{"formula": "Mo16Pd7Rh", "sg": "P6/mmm, no. 191", "xc": "ML-r2SCAN", "Drude plasma energy ħΩ_p [eV]": 3.8}
{"formula": "NbFeRuZn", "sg": "I-4m2, no. 119", "xc": "ML-r2SCAN", "Drude plasma energy ħΩ_p [eV]": 2.3}
{"formula": "TaWTi", "sg": "I4mm, no. 107", "xc": "ML-r2SCAN", "Drude plasma energy ħΩ_p [eV]": 5.2}
{"formula": "Ba2SnGeS5", "sg": "Cmc2_1, no. 36", "xc": "ML-r²SCAN+rVV10", "Drude plasma energy ħΩ_p [eV]": 1.7}
{"formula": "Sc3Te", "sg": "I-4, no. 82", "xc": "ML-r²SCAN, from the Fermi surface", "mean intraband plasma frequency [eV]": 1.2}
{"formula": "SrAuSn2", "sg": "Cmcm", "xc": "ML-r2SCAN", "Drude plasma energy ħΩ_p [eV]": 4.3}
{"formula": "Sc2Zn6Al3", "sg": "P4/m", "xc": "ML-r2SCAN", "Drude plasma energy ħΩ_p [eV]": 4.4}
{"formula": "Ra2NiAsO6", "sg": "Fm-3m", "xc": "ML-r²SCAN+U", "Drude plasma energy ħΩ_p [eV]": 1.6}
{"formula": "Fe5Pt6Si", "sg": "Immm, no. 71", "xc": "ML-r2SCAN", "Drude plasma energy ħΩ_p [eV]": 4.6}
{"formula": "CaGa7", "sg": "R-3m", "xc": "ML-r2SCAN", "Drude plasma energy ħΩ_p [eV]": 5.4}
{"formula": "Y3Sc9Cu2Ni4", "sg": "Pmm2, no. 25", "xc": "ML-r2SCAN", "Drude plasma energy ħΩ_p [eV]": 1.9}
{"formula": "Fe3Ni3Al2", "sg": "Pmmm, no. 47", "xc": "ML-r2SCAN", "Drude plasma energy ħΩ_p [eV]": 4.5}
{"formula": "RhMn2Zn5", "sg": "I4/mmm, no. 139", "xc": "ML-r2SCAN", "Drude plasma energy ħΩ_p [eV]": 4.2}
{"formula": "Ni3TiTe4", "sg": "P-43m, no. 215", "xc": "ML-r²SCAN+rVV10", "Drude plasma energy ħΩ_p [eV]": 2.3}
{"formula": "V3Zn7Fe2Ni3", "sg": "Pmmn", "xc": "ML-r2SCAN", "Drude plasma energy ħΩ_p [eV]": 2.2}
{"formula": "BaCo8P4", "sg": "I4/m", "xc": "ML-r2SCAN", "Drude plasma energy ħΩ_p [eV]": 2.1}
{"formula": "ScNi5In4", "sg": "I4/mmm", "xc": "ML-r2SCAN", "Drude plasma energy ħΩ_p [eV]": 4.9}
{"formula": "La2Pt3Zn", "sg": "Fmmm, no. 69", "xc": "ML-r2SCAN", "Drude plasma energy ħΩ_p [eV]": 3.4}
{"formula": "La2Fe3Ir", "sg": "R-3m, no. 166", "xc": "ML-r2SCAN", "Drude plasma energy ħΩ_p [eV]": 2.7}
{"formula": "GeMo2N4", "sg": "Cm, no. 8", "xc": "ML-r2SCAN", "Drude plasma energy ħΩ_p [eV]": 1.3}
{"formula": "PtPd", "sg": "Pnma, no. 62", "xc": "ML-r2SCAN", "Drude plasma energy ħΩ_p [eV]": 5.6}
{"formula": "BaAgAu2Ga2", "sg": "P-3m1, no. 164", "xc": "ML-r2SCAN", "Drude plasma energy ħΩ_p [eV]": 5.1}
{"formula": "CeCu3Fe4O12", "sg": "C222", "xc": "ML-r²SCAN+U", "Drude plasma energy ħΩ_p [eV]": 0.7}
{"formula": "BaPd3Si", "sg": "Imma", "xc": "ML-r2SCAN", "Drude plasma energy ħΩ_p [eV]": 3.2}
{"formula": "NiCu6Al2", "sg": "P6/mmm", "xc": "ML-r2SCAN", "Drude plasma energy ħΩ_p [eV]": 6.6}
{"formula": "YCuSn", "sg": "P63mc", "xc": "ML-r2SCAN", "Drude plasma energy ħΩ_p [eV]": 1.9}
{"formula": "Ag2AuZn4", "sg": "Cmmm, no. 65", "xc": "ML-r²SCAN, from the Fermi surface", "mean intraband plasma frequency [eV]": 7.0}
{"formula": "CeInGaPt", "sg": "C222_1, no. 20", "xc": "ML-r2SCAN", "Drude plasma energy ħΩ_p [eV]": 2.5}
{"formula": "Ga2TiO2", "sg": "Pmma, no. 51", "xc": "ML-r2SCAN", "Drude plasma energy ħΩ_p [eV]": 4.7}
{"formula": "VFe4Rh15", "sg": "P4/mmm, no. 123", "xc": "ML-r2SCAN", "Drude plasma energy ħΩ_p [eV]": 4.4}
{"formula": "MoRuB4", "sg": "Pmmn, no. 59", "xc": "ML-r2SCAN", "Drude plasma energy ħΩ_p [eV]": 3.9}
{"formula": "Ti2Hg2N", "sg": "R-3m, no. 166", "xc": "ML-r2SCAN", "Drude plasma energy ħΩ_p [eV]": 4.5}